Values estimated by a neural network for materials that may not exist (not simulated directly).

At the ML model of the study of a defect (r2SCAN, against HSE06's band edges) level, Zn on Bi's site in Bi2(SeO3)2(SeO4) (C2/c) (remark: further charges may be stable) shows a defect formation energy at mid-gap under the most favorable growth conditions of 0.99 eV.

At the ML model of the study of a defect (r2SCAN, against HSE06's band edges) level, Ga incorporated on the C sublattice in Sc4C3 (#166) (remark: further charges may be stable) shows a defect formation energy at mid-gap under the most favorable growth conditions of 2.81 eV.

According to ML-r2SCAN with HSE06 band edges, O incorporated on the As sublattice in Ag6As4S9 (#1) (in the growth environment that most promotes this defect) (remark: further charges may be stable) has a formation energy ΔEf with the Fermi level at the center of the bandgap of 1.28 eV.

At the ML-r2SCAN+rVV10 with HSE06 band edges level, Ca vacancy in CaHg3Te4 (P-43m) (in the growth that favours it most) (remark: further charges may be stable) shows a formation energy ΔEf with the Fermi level at the center of the bandgap of 1.09 eV.

According to ML-r2SCAN+rVV10 with HSE06 band edges, Cu incorporated on the Cd sublattice in Cd3Se2S (#9) (in the growth environment that most promotes this defect) (remark: further charges may be stable) has a formation energy ΔEf with the Fermi level at the center of the bandgap of 0.57 eV.

At the ML-r2SCAN+rVV10 with HSE06 band edges level, a Mg antisite on the Zn site in Mg2CdZnTe4 (#121) (in the growth environment that most promotes this defect) (remark: further charges may be stable) shows a formation energy ΔEf with the Fermi level at the center of the bandgap of -0.04 eV.

At the ML-r2SCAN+rVV10 with HSE06 band edges level, Sn incorporated on the Bi sublattice in anti-K2NiF4-type Ca4Bi2O (in the growth environment that most promotes this defect) (remark: further charges may be stable) shows a formation energy ΔEf with the Fermi level at the center of the bandgap of 0.16 eV.

At the ML-r2SCAN+rVV10 with HSE06 band edges level, a Sr antisite on the Cs site in CsSr4YAs4 (#9) (in the growth environment that most promotes this defect) (remark: further charges may be stable) shows a formation energy ΔEf with the Fermi level at the center of the bandgap of 0.42 eV.

At the ML-r2SCAN with HSE06 band edges level, O vacancy in LaVO4 (I41/amd) (in the growth that favours it most) (remark: further charges may be stable) shows a formation energy ΔEf with the Fermi level at the center of the bandgap of 0.58 eV.

According to ML-r2SCAN with HSE06 band edges, a Zn interstitial in Ga2SiS (#122) (in the growth environment that most promotes this defect) (remark: further charges may be stable) has a formation energy ΔEf with the Fermi level at the center of the bandgap of 2.42 eV.

At the ML-r2SCAN with HSE06 band edges level, Sc incorporated on the Cu sublattice in SrCuSF (#129) (in the growth environment that most promotes this defect) (remark: further charges may be stable) shows a formation energy ΔEf with the Fermi level at the center of the bandgap of 4.61 eV.

At the ML model of the study of a defect (r2SCAN, against HSE06's band edges) level, Si incorporated on the B sublattice in RbScPaTl2BSe7 (#1) (remark: further charges may be stable) shows a defect formation energy at mid-gap under the most favorable growth conditions of 0.92 eV.

According to ML-r2SCAN with HSE06 band edges, a vacant B site in PbZnB2O5 (#5) (in the growth environment that most promotes this defect) (remark: further charges may be stable) has a formation energy ΔEf with the Fermi level at the center of the bandgap of 3.10 eV.

At the ML-r2SCAN with HSE06 band edges level, a vacant Y site in Y2HfS5 (#55) (in the growth environment that most promotes this defect) (remark: further charges may be stable) shows a formation energy ΔEf with the Fermi level at the center of the bandgap of 1.87 eV.

According to ML-r2SCAN with HSE06 band edges, V on Te's site in BaTe4O9 (C2/c) (in the growth that favours it most) (remark: further charges may be stable) has a formation energy ΔEf with the Fermi level at the center of the bandgap of 1.53 eV.

At the ML-r2SCAN+rVV10 with HSE06 band edges level, interstitial Fe in CdZn4Te4Se (Imm2) (in the growth that favours it most) (remark: further charges may be stable) shows a formation energy ΔEf with the Fermi level at the center of the bandgap of 2.14 eV.